A fitted model's guesses for possibly hypothetical materials:

According to ML-r2SCAN with HSE06's shift, amorphous B51Si31Al10K8 oxide (remark: a learned potential made the glass; this method failed a lab check) has an estimated Tauc bandgap E<sub>g</sub> of 7.5 eV.